ScSb (#225) was studied in ML-r2SCAN, from the Fermi surface, where its mean plasma frequency equals 2.77 eV. Sn4Ir2Ca3 (#12) was studied in ML-r²SCAN, where its plasma frequency equals 2.95 eV. Ni2La2Ca (#65) was studied in ML-r²SCAN, where its plasma frequency equals 3.15 eV. Within ML-r²SCAN, AlSi3IrRh3 (#146) is found to have a plasma frequency of 2.82 eV.